Machine-learning estimates, not calculations

Calculations on the +3 state of interstitial Al in ZrO2 in P21/c (monoclinic) with estimated r2SCAN yield a rate-limiting migration barrier of 2.25 eV.
With ML-estimated r2SCAN, we obtain for diffusing Au interstitials [+1] in YOF (rhombohedral) a migration energy of 1.17 eV.
With estimated r2SCAN, we obtain for Sr_Al + V_Al complex in charge state -4 in AlAs in F-43m (zinc-blende) a migration barrier of 2.29 eV.
Calculations on interstitial Co atoms carrying total charge +2 in rutile GeO2 with surrogate r2SCAN yield a hopping barrier for long-range diffusion of 0.54 eV.
With ML-HSE06, we obtain for interstitially diffusing Ba, q = +2 in polar orthorhombic HfO2 a kinetic barrier to long-range diffusion of 1.94 eV.
Calculations on the -4 state of Ba substituting Si and migrating via a Si vacancy in SiC in F-43m (3C) with ML-estimated r2SCAN yield a rate-limiting migration barrier of 4.11 eV.
Calculations on diffusing Zr interstitials with charge +4 in Si2N2O (orthorhombic) with estimated HSE06 yield a rate-limiting migration barrier of 1.56 eV.
Calculations on the interstitial W atom in the +4 charge state in CdTe (zinc-blende) with ML-r2SCAN yield a hopping barrier for long-range diffusion of 1.32 eV.
With ML-predicted r2SCAN, we obtain for Nb_Zn + V_Zn complex in charge state 0 in ZnTe in F-43m (zinc-blende) a hopping barrier for long-range diffusion of 1.57 eV.
With estimated r2SCAN, we obtain for H on interstitial sites in charge state -1 in SnO (tetragonal) a kinetic barrier to long-range diffusion of 0.59 eV.
Calculations on interstitially diffusing Sn [0] in Ga2O3 (β-phase) with surrogate r2SCAN yield a migration enthalpy of 0.6 eV.
With estimated r²SCAN, we obtain for vanadium interstitial migration in GaP in #216 (zinc-blende, q=+2) a migration barrier of 1.48 eV.
With ML-HSE06, we obtain for the interstitial Ta atom with charge +1 in bulk 2H-WS2 a migration barrier of 1.38 eV.
With ML-estimated r2SCAN, we obtain for S migration by the interstitial mechanism in ZnSe in F-43m (zinc-blende, charge +2) a kinetic barrier to long-range diffusion of 0.83 eV.
Calculations on Ti(i) carrying total charge +1 in InGaAs2 (ordered zinc-blende) with ML-estimated HSE06 yield a diffusion barrier of 0.99 eV.
Calculations on mobile interstitial Mn in the +1 charge state in GaSb in F-43m (zinc-blende) with ML-predicted HSE06 yield an energy barrier for diffusion (excluding formation) of 0.42 eV.